Approximate values from a learned model for materials that may not exist (not simulated directly)

crystal; space group; case; functional; remark; result
trirutile Bi2MgO6 (100)/rhombohedral Sb2TeSe2 (0001); -; -; ML-r2SCAN+rVV10; this method failed a lab check; work of separation 0.7 J/m²
P63/mmc Mo2GaC(0001) on I41/a SrWO4(112); -; -; ML-r2SCAN+rVV10; this method failed a lab check; work of separation 1.5 J/m²
orthorhombic Ca3SbP(010) slab; Pnma, no. 62; from the bulk band edges; ML-HSE06; -; ionization energy 3.5 eV
α-Ga2O3 (0001) contacted by La2Ni3; -; -; ML-r2SCAN with HSE06 band edges; this method failed a lab check; electron barrier 0.0 eV
trigonal BaAgSmF6; P312, no. 149; -; ML-HSE06; -; electronic permittivity 2.1
orthorhombic CaZnAl(001) slab; Imma, no. 74; -; ML-r²SCAN; -; work function 3.0 eV
Hf (0001)–monolayer h-BN interface; -; -; ML-r2SCAN+rVV10 with HSE06 band edges; this method failed a lab check; electron barrier 2.0 eV
tetragonal Ba3In2O6 (001)/cubic SnTe (100) heterojunction; -; -; ML-r2SCAN+rVV10 with HSE06 band edges; -; valence offset (film less substrate) -2.6 eV